# Values estimated by a neural network for known or invented materials (not first-principles results)

[ML-DFT (r2SCAN)] monoclinic Ba2ScTaS6 (barium scandium tantalum sulfide) (space group P21/c), (101) face, from the bulk band edges: valence band maximum below the vacuum level = 5.57 eV
[ML-r²SCAN+rVV10] film of WC-type molybdenum phosphide (10-11) on orthorhombic Hf3AlN(021) (remark: this method failed a lab check): work of separation W_sep = 4.23 J/m²
[ML-DFT (r2SCAN)] Ba dissolved in Ag at 800 K: free energy of grain boundary segregation = -1.30 eV
[ML-r²SCAN+rVV10] monoclinic CsKBi3S7 (cesium potassium bismuth sulfide) (space group P21/c): bulk modulus K = 25.7 GPa
[ML-r²SCAN+rVV10] monoclinic Y4AuTeSe2 (space group P2/m): estimated energy band gap = 0.00 eV
[ML-DFT-PBEsol] tetragonal Fe-Zn-Al compound Fe4ZnAl5 (space group P4/mmm): room-temperature resistivity = 24.6 micro-ohm cm
[ML-DFT (r2SCAN)] Re dissolved in Ti at 800 K: free energy of grain boundary segregation = -0.44 eV
[ML-HSE06 + spin-orbit coupling] InAs0.4375P0.5625/Hg0.3125Cd0.0625Mg0.625S0.3125Se0.6875 on In0.625Al0.375As(001) (remark: this method failed a lab check): CBM of the second layer relative to the first layer = 0.16 eV
[ML-r²SCAN+rVV10 with HSE06 band edges] Fm-3m SrF2(110) on P21/c La2Si2O7(011): VBM of the film relative to the substrate = -2.84 eV
[ML-r²SCAN+rVV10] monoclinic Cs-Cd-Pb compound Cs6CdPb8 (space group C2/m): effective mass (holes) = 0.64 m_e
[ML-r²SCAN+rVV10] amorphous Sb15Te41Se44 (remark: a learned potential made the glass): formation energy = 0.01 eV atom⁻¹
[ML-r²SCAN+rVV10] orthorhombic NaYUS4 (sodium yttrium uranium sulfide) (space group Imma): effective mass (holes) = 4.9 m_e